Estimated by a model fitted to DFT

When Fm-3m CaSe(100) on Pna21 BiInO3(110) is calculated with surrogate r2SCAN+rVV10, the work of separation is 0.73 J m⁻². When Pt2B(10-10) [P63/mmc]/LiPb(11-20) [R-3m] is calculated with surrogate r2SCAN+rVV10, the work of separation is 2.01 J m⁻². We ran surrogate r2SCAN+rVV10 on P63/mmc Mg(0001) on P63/mmc Dy(10-10) and found that its work of separation is 1.54 J m⁻². When Cu(111) [Fm-3m]/LaPb3(111) [Pm-3m] is calculated with surrogate r2SCAN+rVV10, the work of separation is 2.04 J m⁻². We ran surrogate r2SCAN+rVV10 on HfGeTe4(010) [Cmc21]/LaTaO4(001) [P21/c] and found that its work of separation is 0.29 J m⁻². When V(110) [Im-3m]/KBr(110) [Fm-3m] is calculated with surrogate r2SCAN+rVV10 (remark: this method failed a lab check: work of separation), the work of separation is 0.52 J m⁻². When R-3m TlSbTe2(0001) on P42/mnm MnO2(101) is calculated with surrogate r2SCAN+rVV10, the work of separation is 0.61 J m⁻². We ran surrogate r2SCAN+rVV10 on R-3m SrSn2As2(0001) on R-3m HgIn(01-12) and found that its work of separation is 0.58 J m⁻². We ran surrogate r2SCAN+rVV10 on NbAu2(11-20) [P6/mmm]/Co3O4(110) [Fd-3m] (remark: this method failed a lab check: work of separation) and found that its work of separation is 2.51 J m⁻². When CoSi2(110) [Fm-3m]/ZrCoBi(110) [F-43m] is calculated with surrogate r2SCAN+rVV10 (remark: this method failed a lab check: work of separation), the work of separation is 2.73 J m⁻². We ran surrogate r2SCAN+rVV10 on TiSi2(111) [Fddd]/Ga4GeO8(20-1) [C2/m] (remark: this method failed a lab check: work of separation) and found that its work of separation is 0.66 J m⁻². We ran surrogate r2SCAN+rVV10 on YGe(111) [Cmcm]/CuAlTe2(103) [I-42d] (remark: this method failed a lab check: work of separation) and found that its work of separation is 1.32 J m⁻².